A fitted model's guesses:

According to ML-r2SCAN with HSE06 band edges, the Si(111)–VGe2 interface, with interfacial Pt (remark: this method failed a lab check) has a barrier height ΦBn of 0.63 eV.

According to ML-r2SCAN with HSE06 band edges, the AlGaN2(0001)–ErGa2 interface (remark: this method failed a lab check; 4f levels left out) has a barrier height ΦBn of 1.50 eV.

At the ML-r2SCAN with HSE06 band edges level, the AlN(000-1)–WN interface (remark: this method failed a lab check) shows a barrier height ΦBn of 2.77 eV.

At the ML-r2SCAN with HSE06 band edges level, the 4H-SiC(0001)–ErSi interface (remark: this method failed a lab check; 4f levels left out) shows a barrier height ΦBn of 1.11 eV.

At the ML-r2SCAN with HSE06 band edges level, Pd on 3C-SiC(110) (remark: this method failed a lab check) shows a barrier height ΦBn of 0.65 eV.

According to ML-r2SCAN with HSE06 band edges, the InAlP2(001)–ScP interface (remark: this method failed a lab check) has a barrier height ΦBn of 1.16 eV.

At the ML-r2SCAN with HSE06 band edges level, the N-terminated diamond(001)–Sb interface (remark: this method failed a lab check) shows a barrier height ΦBn of 3.24 eV.

According to ML-r2SCAN with HSE06 band edges, the Ge(110)–NiZn interface (remark: this method failed a lab check) has a barrier height ΦBn of 0.50 eV.

According to ML-r2SCAN with HSE06 band edges, the Si(111)–ZrRuSi interface (remark: this method failed a lab check) has a barrier height ΦBn of 0.33 eV.

At the ML-r2SCAN with HSE06 band edges level, the AlN(0001)–ScSi interface (remark: this method failed a lab check) shows a barrier height ΦBn of 2.15 eV.

According to ML-r2SCAN with HSE06 band edges, HfGa2 on c-BN(001) (remark: this method failed a lab check) has a barrier height ΦBn of 3.08 eV.

According to ML-r2SCAN with HSE06 band edges, CuGa2 on GaN(10-10) (remark: this method failed a lab check) has a barrier height ΦBn of 1.00 eV.

At the ML-r2SCAN with HSE06 band edges level, NbZn3 on 6H-SiC(0001) (remark: this method failed a lab check) shows a barrier height ΦBn of 1.00 eV.

At the ML-r2SCAN with HSE06 band edges level, the c-BN(001)–CaMg2 interface (remark: this method failed a lab check) shows a barrier height ΦBn of 3.16 eV.

At the ML-r2SCAN with HSE06 band edges level, the GaAs(110)–Nb5Si3 interface (remark: this method failed a lab check) shows a barrier height ΦBn of 0.51 eV.

At the ML-r2SCAN with HSE06 band edges level, the β-Ga2O3(-201)–Pt3Pb interface (remark: this method failed a lab check) shows a barrier height ΦBn of 1.02 eV.

According to ML-r2SCAN with HSE06 band edges, the 3C-SiC(110)–VSb2 interface (remark: this method failed a lab check) has a barrier height ΦBn of 0.44 eV.

At the ML-r2SCAN with HSE06 band edges level, Ta2Se on Si(111) (remark: this method failed a lab check) shows a barrier height ΦBn of 0.40 eV.

According to ML-r2SCAN with HSE06 band edges, the Si(001)–YRh2 interface, with interfacial Al (remark: this method failed a lab check) has a barrier height ΦBn of 0.50 eV.

According to ML-r2SCAN with HSE06 band edges, Tb on AlGaN2(10-10) (remark: this method failed a lab check; 4f levels left out) has a barrier height ΦBn of 1.58 eV.

At the ML-r2SCAN with HSE06 band edges level, the AlGaSb2(110)–Ta2Si interface (remark: this method failed a lab check) shows a barrier height ΦBn of 0.37 eV.

According to ML-r2SCAN with HSE06 band edges, the Si(110)–MgAu interface, with interfacial P (remark: this method failed a lab check) has a barrier height ΦBn of 0.50 eV.

At the ML-r2SCAN with HSE06 band edges level, the α-Ga2O3(11-20)–Ti3AlC2 interface (remark: this method failed a lab check) shows a barrier height ΦBn of 0.18 eV.

At the ML-r2SCAN with HSE06 band edges level, the N-terminated diamond(001)–AuZn interface (remark: this method failed a lab check) shows a barrier height ΦBn of 3.37 eV.